Estimates from a network trained on simulations (not simulated directly).

With ML-r²SCAN+rVV10 with HSE06 band edges, we obtain for the Mo2C(010)/hexagonal GaN(11-20) interface (remark: this method failed a lab check) an E_c − E_F at the interface of 0.9 eV. With ML-r²SCAN with HSE06's shift, we obtain for amorphous Hf71Fe29 oxynitride with 30% N (remark: a learned potential made the glass; this method failed a lab check) an estimated Tauc band gap of 3.3 eV.